| compound | symmetry | method | result |
|---|---|---|---|
| MnHf2TaN5 | Cmcm | ML-GGA-PBEsol | DOS at the Fermi level 0.201 per eV per atom |
| Eu2ScCuB4Rh3 | Fmmm | ML-r²SCAN | cohesive energy (E_coh) 5.43 eV/atom |